Properties predicted by machine learning for possibly hypothetical materials:

Within ML-r2SCAN, ErSc3N4 (P2/c) (at 300 K) is found to have a lattice thermal conductivity κ_pure of isotopically pure material of 12 W m⁻¹ K⁻¹. Within ML-r2SCAN+rVV10, ordered Hg0.2Mg0.8Se (P4_2/mnm, #136) (at 300 K) is found to have a lattice thermal conductivity κ_pure of isotopically pure material of 2.6 W m⁻¹ K⁻¹. ZnZrO3 (Pca21) (at 300 K) was studied in ML-r2SCAN, where its lattice thermal conductivity κ_pure of isotopically pure material equals 3 W m⁻¹ K⁻¹. Sc3Ti7Ga15O41 (P6_3/m, #176) was studied in ML-r2SCAN, where its directionally averaged lattice thermal conductivity κl at 300 K for a monoisotopic composition (Peierls–Boltzmann equation, r2SCAN) equals 4 W m⁻¹ K⁻¹. Within ML-r2SCAN+U, BeNb2CrCuBiO12 (P4_2nm, #102) (at 300 K) is found to have a lattice thermal conductivity κ_pure of isotopically pure material of 4 W m⁻¹ K⁻¹. ZrSeS2 (P2_1/m, #11) (temperature: 300) was studied in ML-r2SCAN+rVV10, where its directionally averaged lattice thermal conductivity κl at 300 K for a monoisotopic composition (Peierls–Boltzmann equation, r2SCAN) equals 12 W m⁻¹ K⁻¹. CuTa2O6 (Pbcn) (at 300 K) was studied in ML-r2SCAN, where its lattice thermal conductivity κ_pure of isotopically pure material equals 5 W m⁻¹ K⁻¹. SrCaYRuO6 (Pc) (at 300 K) was studied in ML-r2SCAN, where its lattice thermal conductivity κ_pure of isotopically pure material equals 2.8 W m⁻¹ K⁻¹. Within ML-r2SCAN, LuYGaSbO7 (Imma, #74) (at 300 K) is found to have a lattice thermal conductivity κ_pure of isotopically pure material of 2.7 W m⁻¹ K⁻¹. AgBe3AuO5 (Cm, #8) (temperature: 300) was studied in ML-r2SCAN, where its directionally averaged lattice thermal conductivity κl at 300 K for a monoisotopic composition (Peierls–Boltzmann equation, r2SCAN) equals 31 W m⁻¹ K⁻¹. Within ML-r2SCAN, La3AgGeS7 (P6_3, #173) (at 300 K) is found to have a lattice thermal conductivity κ_pure of isotopically pure material of 2.2 W m⁻¹ K⁻¹. Within ML-r2SCAN+U, Ra3FeNb2O9 (P6_3/mmc, #194) (at 300 K) is found to have a lattice thermal conductivity κ_pure of isotopically pure material of 2.9 W m⁻¹ K⁻¹. Within ML-r2SCAN, In2Ga4Te3Se3 (C2/m, #12) (at 300 K) is found to have a lattice thermal conductivity κ_pure of isotopically pure material of 4 W m⁻¹ K⁻¹. Within ML-r2SCAN, yttrium fluoride (P-3c1, #165) (at 300 K) is found to have a lattice thermal conductivity κ_pure of isotopically pure material of 2.2 W m⁻¹ K⁻¹. CdBaTe2 (I-42d, #122) was studied in ML-r2SCAN+rVV10, where its directionally averaged lattice thermal conductivity κl at 300 K for a monoisotopic composition (Peierls–Boltzmann equation, r2SCAN) equals 0.5 W m⁻¹ K⁻¹. Within ML-r2SCAN+rVV10, Sr9Ge2Bi3As5 (P-1) (at 300 K) is found to have a lattice thermal conductivity κ_pure of isotopically pure material of 1.1 W m⁻¹ K⁻¹. MgSc6Cd2Se12 (I-4m2, #119) (at 300 K) was studied in ML-r2SCAN, where its lattice thermal conductivity κ_pure of isotopically pure material equals 4 W m⁻¹ K⁻¹. Within ML-r2SCAN+rVV10, Cs2BiSe16 (P-4b2, #117) (temperature: 300) is found to have a directionally averaged lattice thermal conductivity κl at 300 K for a monoisotopic composition (Peierls–Boltzmann equation, r2SCAN) of 0.24 W m⁻¹ K⁻¹. Within ML-r2SCAN, Ca7Th14Nb6O43 (P-31m) (at 300 K) is found to have a lattice thermal conductivity κ_pure of isotopically pure material of 4 W m⁻¹ K⁻¹. Within ML-r2SCAN, MgNi4S5 (P3m1, #156) is found to have a directionally averaged lattice thermal conductivity κl at 300 K for a monoisotopic composition (Peierls–Boltzmann equation, r2SCAN) of 5 W m⁻¹ K⁻¹. Within ML-r2SCAN, Rb2F3 (Cmc21) (temperature: 300) is found to have a directionally averaged lattice thermal conductivity κl at 300 K for a monoisotopic composition (Peierls–Boltzmann equation, r2SCAN) of 1.0 W m⁻¹ K⁻¹. Within ML-r2SCAN, Sm4In4S3O9 (Pnnm, #58) (at 300 K) is found to have a lattice thermal conductivity κ_pure of isotopically pure material of 3.2 W m⁻¹ K⁻¹. Na3Y2TiTe6 (C2/m) (at 300 K) was studied in ML-r2SCAN+rVV10, where its lattice thermal conductivity κ_pure of isotopically pure material equals 1.8 W m⁻¹ K⁻¹. Sc7Al7Si31MoO7 (R3m) was studied in ML-r2SCAN, where its directionally averaged lattice thermal conductivity κl at 300 K for a monoisotopic composition (Peierls–Boltzmann equation, r2SCAN) equals 10 W m⁻¹ K⁻¹.